Formula & Symmetry & Method & Static dielectric constant \\
\hline
Na4NiF6 & R-3c & ML-r2SCAN+U+rVV10 and HSE06 & 5.8 \\